In place of calculations or measurements, all entries below give a machine-learned model's estimate of what the named method would yield. Some random noise has been added.

The binding energy (separated minus paired, all defects neutral) for the first-neighbour pair formed by one Ru atom in place of a host Ge atom and a vacant Si site in SiGe (F-43m), according to ML-predicted HSE06, is 2.1 eV.
The predicted neutral-pair binding energy (positive when the pair is more stable than its separate neutral parts) for the O monovacancy and Ba substituting for Si on neighbouring sites in α-quartz SiO2, using ML-predicted HSE06, is about 7.32 eV.
Question: For one Pt atom in an interstitial position at the buried interface of TaC-covered Si(001) (remark: an idealized interface), what is the segregation energy (dopant energy at the best interface site minus that inside the semiconductor) in ML-predicted r2SCAN? Answer: -2.5 eV.
This section concerns Ag(111)/ZrO2(-111) (baddeleyite structure) with 7.5 atoms/nm² of S between film and substrate (remark: not checked against measurements), whose relaxed separation energy per unit area in ML-predicted r2SCAN is 0.0 J/m².
[ML-predicted r2SCAN] The segregation energy (energy change on moving the dopant from inside the semiconductor to its most stable interface site) for a substitutional P atom at the Ge(001) face beneath a layer of Os (remark: an idealized interface) is -1.3 eV.
Within ML-predicted r2SCAN, the bulk-to-interface segregation energy for an interstitial Nb atom at the plane of contact between Hf3Rh5 and Ge(001) (remark: an idealized interface) comes to -2.7 eV.
ML-predicted r2SCAN predicts the interfacial segregation energy for the N_Si substitutional defect where amorphous Si0.9Ge0.1O2 meets Si(001) (remark: an idealized interface; a learned potential made the glass) to be about -2.1 eV.
ML-predicted r2SCAN+rVV10 | Mo(110) deposited over 4.2 atoms of S per square nanometre on rock salt-type TaN(001) (remark: this method has passed no lab check, and failed one on pairs that react) | relaxed work of separation (impurity left on the energetically preferred surface) | about 1.66 J/m²
Turning to an extra Cr atom between lattice sites where Hf (hcp) meets Si(110) (remark: an idealized interface), the ML-predicted r2SCAN segregation energy (energy change on moving the dopant from inside the semiconductor to its most stable interface site) amounts to -2.65 eV.
With exchange and correlation described by ML-predicted r2SCAN, the segregation energy for a single Mn interstitial at the boundary between Si(001) and a film of VIr (remark: an idealized interface) is about -2.4 eV.
For the W(110)/molybdenum disilicide-type WSi2(101) junction incorporating S at 0.45 monolayer coverage (remark: not checked against measurements), the ML-predicted r2SCAN relaxed work of adhesion is 1.0 J/m2.
We consider the SBeV complex in silicon (remark: all defects neutral), for which the ML-predicted HSE06 total vacancy-dopant binding energy is 4.62 eV.
Next is an extra Hf atom between lattice sites as a nearest neighbour of a single Ru interstitial in Si, where ML-predicted HSE06 puts the neutral-pair binding energy (positive when the pair is more stable than its separate neutral parts) at 1.54 eV.
